Machine-learning estimates, not calculations

Pmn21 Cu2MgSiS4(010) on P63/m AcCl3(10-10) | ML-predicted r2SCAN+rVV10 | work of separation: 0.27 J/m²
R3̄m NaLuS₂(101̄4)/Fm3̄m K₂Te(110) | ML-predicted r2SCAN+rVV10 | work of separation: 0.5 J/m²